formula; theory; remark; electron barrier [eV]
4H-SiC with an a-Zr0.7Al0.3O1.85 overlayer; ML-r2SCAN with hybrid band edges; "a learned potential made the glass; this method failed a lab check"; 0.6
GaN with an a-Ga0.6Al0.4O1.5 overlayer; ML-r2SCAN with hybrid band edges; "a learned potential made the glass; this method failed a lab check"; 1.1
GaN with an a-Ti2Ba2O7 overlayer; ML-r2SCAN with hybrid band edges; "a learned potential made the glass; this method failed a lab check"; 1.8
GaN with an a-Hf0.6Sc0.4O1.31N0.33 overlayer; ML-r2SCAN with hybrid band edges; "a learned potential made the glass; this method failed a lab check"; 1.3